Compound; Functional; Remark; Result
CaHfO3/NaNbO3 on NaNbO3(001); an ML model of a dielectric-dependent hybrid with spin–orbit coupling; this method failed a lab check; ΔE_v (CaHfO3 relative to NaNbO3) -0.14 eV
SrZr0.5Ti0.5O3/SrZr0.5Hf0.5O3, (001) orientation, at the in-plane lattice constant of SrTiO3; an ML model of a dielectric-dependent hybrid with spin–orbit coupling; this method failed a lab check; ΔE_v (SrZr0.5Ti0.5O3 relative to SrZr0.5Hf0.5O3) 0.29 eV
CaHfO3/KTa0.25Nb0.75O3, (001) orientation, at the in-plane lattice constant of SrHfO3; an ML model of a dielectric-dependent hybrid with spin–orbit coupling; this method failed a lab check; ΔE_v (CaHfO3 relative to KTa0.25Nb0.75O3) -0.61 eV
Ba0.5Sr0.5Hf0.25Ge0.75O3/KTa0.25Sb0.75O3, (001) orientation, at the in-plane lattice constant of LaInO3; an ML model of a dielectric-dependent hybrid with spin–orbit coupling; this method failed a lab check; ΔE_v (Ba0.5Sr0.5Hf0.25Ge0.75O3 relative to KTa0.25Sb0.75O3) 0.40 eV
K0.5Na0.5TaO3/BiIn0.25Lu0.75O3, (001) orientation, at the in-plane lattice constant of GdScO3; an ML model of a dielectric-dependent hybrid with spin–orbit coupling; this method failed a lab check; ΔE_v (K0.5Na0.5TaO3 relative to BiIn0.25Lu0.75O3) -1.13 eV
SrHf0.5Ti0.5O3/Ba0.5Sr0.5TiO3, (001) orientation, at the in-plane lattice constant of Ba0.5Sr0.5TiO3; an ML model of a dielectric-dependent hybrid with spin–orbit coupling; this method failed a lab check; ΔE_v (SrHf0.5Ti0.5O3 relative to Ba0.5Sr0.5TiO3) -0.56 eV
β-Al0.5In0.5GaO3/β-Al0.75In0.25GaO3, (−201) orientation, at the in-plane lattice constant of β-Al0.75In0.5Ga0.75O3; an ML model of a dielectric-dependent hybrid with spin–orbit coupling; this method failed a lab check; ΔE_v (β-Al0.5In0.5GaO3 relative to β-Al0.75In0.25GaO3) 0.31 eV
β-In0.25Ga1.75O3/β-Al1.25In0.25Ga0.5O3 on β-Ga2O3(010); an ML model of a dielectric-dependent hybrid with spin–orbit coupling; this method failed a lab check; ΔE_v (β-In0.25Ga1.75O3 relative to β-Al1.25In0.25Ga0.5O3) 0.10 eV
KTaO3/BiInO3, (001) orientation, at the in-plane lattice constant of SrHfO3; an ML model of a dielectric-dependent hybrid with spin–orbit coupling; this method failed a lab check; ΔE_v (KTaO3 relative to BiInO3) -0.58 eV
β-AlGaO3/β-(In0.25Ga0.75)2O3, (010) orientation, at the in-plane lattice constant of β-In0.25Ga1.75O3; an ML model of a dielectric-dependent hybrid with spin–orbit coupling; this method failed a lab check; ΔE_v (β-AlGaO3 relative to β-In0.5Ga1.5O3) -0.01 eV
Sr0.5Pb0.5ZrO3/K0.5Na0.5Ta0.5Nb0.5O3, (001) orientation, at the in-plane lattice constant of AgTa0.25Nb0.75O3; an ML model of a dielectric-dependent hybrid with spin–orbit coupling; this method failed a lab check; ΔE_v (Sr0.5Pb0.5ZrO3 relative to K0.5Na0.5Ta0.5Nb0.5O3) 1.10 eV
Ba0.5Sr0.5ZrO3/KNbO3, (001) orientation, at the in-plane lattice constant of BaTiO3; an ML model of a dielectric-dependent hybrid with spin–orbit coupling; this method failed a lab check; ΔE_v (Ba0.5Sr0.5ZrO3 relative to KNbO3) -0.40 eV
BaSn0.25Ti0.75O3/AgTaO3, (001) orientation, at the in-plane lattice constant of LaGaO3; an ML model of a dielectric-dependent hybrid with spin–orbit coupling; this method failed a lab check; ΔE_v (BaSn0.25Ti0.75O3 relative to AgTaO3) -0.62 eV
PbZrO3/Ca0.5Pb0.5Zr0.5Sn0.5O3, (001) orientation, at the in-plane lattice constant of BaSnO3; an ML model of a dielectric-dependent hybrid with spin–orbit coupling; this method failed a lab check; ΔE_v (PbZrO3 relative to Ca0.5Pb0.5Zr0.5Sn0.5O3) 0.03 eV
KTaO3/PbHf0.25Ti0.75O3, (001) orientation, at the in-plane lattice constant of K0.5Ag0.5TaO3; an ML model of a dielectric-dependent hybrid with spin–orbit coupling; this method failed a lab check; ΔE_v (KTaO3 relative to PbHf0.25Ti0.75O3) -1.11 eV
SrHfO3/AgSbO3, (001) orientation, at the in-plane lattice constant of SrZr0.25Ti0.75O3; an ML model of a dielectric-dependent hybrid with spin–orbit coupling; this method failed a lab check; ΔE_v (SrHfO3 relative to AgSbO3) -1.00 eV
β-AlGaO3/β-Al0.75In0.25GaO3, (−201) orientation, at the in-plane lattice constant of β-Al1.25In0.5Ga0.25O3; an ML model of a dielectric-dependent hybrid with spin–orbit coupling; this method failed a lab check; ΔE_v (β-AlGaO3 relative to β-Al0.75In0.25GaO3) -0.21 eV
KSbO3/CaHfO3, (001) orientation, at the in-plane lattice constant of LSAT; an ML model of a dielectric-dependent hybrid with spin–orbit coupling; this method failed a lab check; ΔE_v (KSbO3 relative to CaHfO3) -0.33 eV
Sr0.5Pb0.5HfO3/BaHf0.5Sn0.5O3, (001) orientation, at the in-plane lattice constant of BaTiO3; an ML model of a dielectric-dependent hybrid with spin–orbit coupling; this method failed a lab check; ΔE_v (Sr0.5Pb0.5HfO3 relative to BaHf0.5Sn0.5O3) 1.32 eV
β-Al1.25In0.25Ga0.5O3/β-(Al0.125Ga0.875)2O3, (010) orientation, at the in-plane lattice constant of β-Al0.5In0.25Ga1.25O3; an ML model of a dielectric-dependent hybrid with spin–orbit coupling; this method failed a lab check; ΔE_v (β-Al1.25In0.25Ga0.5O3 relative to β-Al0.25Ga1.75O3) -0.19 eV
PbZr0.25Ti0.75O3/Ba0.5Sr0.5TiO3, (001) orientation, at the in-plane lattice constant of La0.5Bi0.5LuO3; an ML model of a dielectric-dependent hybrid with spin–orbit coupling; this method failed a lab check; ΔE_v (PbZr0.25Ti0.75O3 relative to Ba0.5Sr0.5TiO3) 0.48 eV
β-Ga2O3/β-Al1.25In0.5Ga0.25O3, (−201) orientation, at the in-plane lattice constant of β-Al0.5In0.5GaO3; an ML model of a dielectric-dependent hybrid with spin–orbit coupling; this method failed a lab check; ΔE_v (β-Ga2O3 relative to β-Al1.25In0.5Ga0.25O3) 0.05 eV
β-Al0.5In0.5GaO3/β-AlIn0.25Ga0.75O3, (001) orientation, at the in-plane lattice constant of β-AlIn0.5Ga0.5O3; an ML model of a dielectric-dependent hybrid with spin–orbit coupling; this method failed a lab check; ΔE_v (β-Al0.5In0.5GaO3 relative to β-AlIn0.25Ga0.75O3) 0.33 eV
β-AlIn0.25Ga0.75O3/β-Ga2O3, (010) orientation, at the in-plane lattice constant of β-Al0.75In0.25GaO3; an ML model of a dielectric-dependent hybrid with spin–orbit coupling; this method failed a lab check; ΔE_v (β-AlIn0.25Ga0.75O3 relative to β-Ga2O3) -0.08 eV
SrSnO3/LaSc0.5Lu0.5O3 on SrTiO3(001); an ML model of a dielectric-dependent hybrid with spin–orbit coupling; this method failed a lab check; ΔE_v (SrSnO3 relative to LaSc0.5Lu0.5O3) -1.20 eV
KTa0.25Sb0.75O3/AgNbO3, (001) orientation, at the in-plane lattice constant of Ba0.5Pb0.5TiO3; an ML model of a dielectric-dependent hybrid with spin–orbit coupling; this method failed a lab check; ΔE_v (KTa0.25Sb0.75O3 relative to AgNbO3) -1.31 eV
β-Al1.5In0.25Ga0.25O3/β-AlIn0.25Ga0.75O3, (010) orientation, at the in-plane lattice constant of β-Ga2O3; an ML model of a dielectric-dependent hybrid with spin–orbit coupling; this method failed a lab check; ΔE_v (β-Al1.5In0.25Ga0.25O3 relative to β-AlIn0.25Ga0.75O3) -0.11 eV
K0.5Na0.5Ta0.25Nb0.75O3/La0.5Bi0.5ScO3, (001) orientation, at the in-plane lattice constant of SrTiO3; an ML model of a dielectric-dependent hybrid with spin–orbit coupling; this method failed a lab check; ΔE_v (K0.5Na0.5Ta0.25Nb0.75O3 relative to La0.5Bi0.5ScO3) -1.04 eV
KNbO3/SrSn0.25Ti0.75O3, (001) orientation, at the in-plane lattice constant of KNb0.25Sb0.75O3; an ML model of a dielectric-dependent hybrid with spin–orbit coupling; this method failed a lab check; ΔE_v (KNbO3 relative to SrSn0.25Ti0.75O3) 0.05 eV
β-AlIn0.25Ga0.75O3/β-AlGaO3, (010) orientation, at the in-plane lattice constant of β-Al0.25Ga1.75O3; an ML model of a dielectric-dependent hybrid with spin–orbit coupling; this method failed a lab check; ΔE_v (β-AlIn0.25Ga0.75O3 relative to β-AlGaO3) -0.07 eV
β-Al0.25In0.25Ga1.5O3/β-AlGaO3 on β-Al0.75Ga1.25O3(001); an ML model of a dielectric-dependent hybrid with spin–orbit coupling; this method failed a lab check; ΔE_v (β-Al0.25In0.25Ga1.5O3 relative to β-AlGaO3) 0.18 eV
Sr0.5Pb0.5HfO3/KTaO3, (001) orientation, at the in-plane lattice constant of NdScO3; an ML model of a dielectric-dependent hybrid with spin–orbit coupling; this method failed a lab check; ΔE_v (Sr0.5Pb0.5HfO3 relative to KTaO3) 0.95 eV